Q: What does ML-r²SCAN+rVV10 give for C6H8Ag2N4O6Se in P-1, no. 2?
A: The effective hole mass is 7.4 m0.

Q: What does ML-r²SCAN+rVV10 give for C5H5CuN3O6 in C2/c, no. 15?
A: The effective hole mass is 18.7 m0.

Task: estimate the ML-r²SCAN+rVV10 result for Cs2Rb3InI6 in C2/m.
Answer: effective hole mass 5.9 m0

Q: What does ML-DFT-r2SCAN give for Sm2As4O9 in P-1, no. 2?
A: The effective hole mass is 3.5 m0.

Task: estimate the ML-r²SCAN+rVV10 result for C6H3O4N2Cl in P1, no. 1.
Answer: effective hole mass 6.1 m0

Q: What does ML-r²SCAN+rVV10 give for Nd2As4P2Xe5F46 in I-4m2?
A: The effective hole mass is 20.2 m0.

Task: estimate the ML-DFT-r2SCAN result for InMoO5 in P21/c, no. 14.
Answer: effective hole mass 11.6 m0

Q: What does ML-DFT-r2SCAN give for NaLiRuF6 in C2/c, no. 15?
A: The effective hole mass is 29.8 m0.

Task: estimate the ML-DFT-r2SCAN result for CaLa4Cu5O12 in P4/m.
Answer: effective hole mass 0.83 m0

Q: What does ML-DFT-r2SCAN give for ordered GeSe0.5S0.5 in P21/m, no. 11?
A: The effective hole mass is 0.68 m0.

Q: What does ML-r²SCAN+U give for Mn7O8 in P-1, no. 2?
A: The effective hole mass is 3.6 m0.

Task: estimate the ML-DFT-r2SCAN result for Li3B4O6N in R3, no. 146.
Answer: effective hole mass 3.9 m0

Task: estimate the ML-DFT-r2SCAN result for NaRaH3 in Pm-3m.
Answer: effective hole mass 0.70 m0

Q: What does ML-r²SCAN+rVV10 give for NaTlTeS4 in Cm, no. 8?
A: The effective hole mass is 0.88 m0.

Task: estimate the ML-r²SCAN+rVV10 result for C32H28Cl4AuI6O2 in P-1, no. 2.
Answer: effective hole mass 5.3 m0

Task: estimate the ML-DFT-r2SCAN result for B8O in R3m, no. 160.
Answer: effective hole mass 0.58 m0